ML-r2SCAN+rVV10 with HSE06 band edges predicts that the Tl(0001)/MgWO4(−111) interface has an n-type Schottky barrier of 0.41 eV. ML-r2SCAN+rVV10 with HSE06 band edges predicts that the Ni(111)/NaCl(001) interface has an n-type Schottky barrier of 2.73 eV. ML-r2SCAN+rVV10 with HSE06 band edges gives NiAl(110) on ZnTiO3(0001) (ilmenite structure) an n-type Schottky barrier of 1.32 eV. ML-r2SCAN+rVV10 with HSE06 band edges predicts that the Ta(110)/LaInO3(100) interface has an n-type Schottky barrier of 0.65 eV.